Surrogate-model predictions for known or invented materials

Task: estimate the ML-r²SCAN result for InN<sub>4</sub>YZn<sub>3</sub> (P1, #1).
Answer: predicted electronic band gap 0.6 eV

Q: What does ML-r²SCAN give for CoLa<sub>2</sub>Ni (P2<sub>1</sub>/m, #11)?
A: The bare plasma frequency ω<sub>pl</sub> is 2.6 eV.